Estimated by a model fitted to DFT

At the ML-r²SCAN+rVV10 level, a PdSb2(111) [Pa-3]/TiB2(0001) [P6/mmm] stack shows a work of separation per unit area of 3.72 J m-2.
According to ML-r²SCAN+rVV10, a TiSe2(0001) [P-3m1]/BaHCl(001) [P4/nmm] stack (remark: this method failed a lab check: work of separation) has a work of separation per unit area of 0.29 J m-2.
According to ML-r²SCAN+rVV10, an Au(110) [Fm-3m]/CoSn2(110) [I4/mcm] stack has a work of separation per unit area of 2.18 J m-2.
According to ML-r²SCAN+rVV10, a HoMg(100) [Pm-3m]/RbAlF4(001) [P4/mbm] stack (remark: this method failed a lab check: work of separation) has a work of separation per unit area of 0.41 J m-2.
At the ML-r²SCAN+rVV10 level, a CuAl2(211) [I4/mcm]/YCuS2(100) [Pnma] stack (remark: this method failed a lab check: work of separation) shows a work of separation per unit area of 0.94 J m-2.
At the ML-r²SCAN+rVV10 level, P63mc InN(10-10) on Pm-3m TlCl(110) shows a work of separation per unit area of 0.77 J m-2.
According to ML-r²SCAN+rVV10, an InGaN2(100) [Pmc21] [wurtzite (11-20)]/ZnAl2O4(100) [Fd-3m] stack has a work of separation per unit area of 3 J m-2.
According to ML-r²SCAN+rVV10, I-43m Pd16S7(110) on Fm-3m InTe(110) has a work of separation per unit area of 1.88 J m-2.
According to ML-r²SCAN+rVV10, a Sn(101) [I41/amd]/HfSi2(001) [Cmcm] stack has a work of separation per unit area of 1.5 J m-2.
At the ML-r²SCAN+rVV10 level, a Cu3Au(110) [Pm-3m]/Sc2Se3(001) [Fddd] stack (remark: this method failed a lab check: work of separation) shows a work of separation per unit area of 1.36 J m-2.
According to ML-r²SCAN+rVV10, Cmcm CaTi2O4(010) on Pm-3m LaPd3(111) has a work of separation per unit area of 2.05 J m-2.
According to ML-r²SCAN+rVV10, a ZnIn2Se4(100) [I-4]/Sr3P4(110) [Fdd2] stack has a work of separation per unit area of 1.04 J m-2.